Estimates from a network trained on simulations for possibly hypothetical materials:

ML-r2SCAN on a learned potential's paths predicts that interstitial Se (Se_i) diffusion in Pd5BiGa5Se2N (R3m, #160) (path: the easiest) has a migration barrier of 0.65 eV.
ML-r2SCAN+rVV10 on a learned potential's paths predicts that Ni vacancy hopping in BiNiLa3 (Pnma, #62) (ion charge: 3, path: the easiest) has a migration barrier of 1.24 eV.
ML-r2SCAN+rVV10 on a learned potential's paths gives interstitial Cd (Cd_i) diffusion in CdSe (P6_3mc, #186) (ion charge: 2, path: the easiest) a migration barrier of 0.41 eV.
ML-r2SCAN on a learned potential's paths predicts that O vacancy hopping in GdAsO4 (C2/c, #15) (ion charge: -2, path: the easiest) has a migration barrier of 0.62 eV.
ML-r2SCAN+rVV10 on a learned potential's paths gives Ba vacancy hopping in InCuBa2S4 (P2_1, #4) (ion charge: 2, path: the easiest) a migration barrier of 0.99 eV.
ML-r2SCAN on a learned potential's paths gives Pd vacancy hopping in PdSe (P4_2/m, #84) (ion charge: 2, path: the easiest) a migration barrier of 1.49 eV.
ML-HSE06 on a learned potential's paths gives Ag migration by the interstitial mechanism in AgMg2ScS4 (Cmmm) (charge: 2, path: the easiest) a migration barrier of 0.21 eV.
ML-r2SCAN on a learned potential's paths predicts that H vacancy hopping in C18H17NO3S (P-1, #2) (ion charge: 2, path: the easiest) has a migration barrier of 0.73 eV.
ML-r2SCAN on a learned potential's paths gives O vacancy hopping in TiMgO3 (R-3, #148) (ion charge: -2, path: the easiest) a migration barrier of 0.92 eV.
ML-r2SCAN on a learned potential's paths gives interstitial Ir (Ir_i) diffusion in IrTi (Pnma, #62) (path: the easiest) a migration barrier of 0.71 eV.
ML-r2SCAN on a learned potential's paths gives K vacancy hopping in MnTl3K4O8 (C2/m, #12) (ion charge: 2, path: the easiest) a migration barrier of 0.64 eV.
ML-HSE06 on a learned potential's paths gives Zn vacancy hopping in Zn3BeTe2Se2 (R-3, #148) (ion charge: 2, path: the easiest) a migration barrier of 0.97 eV.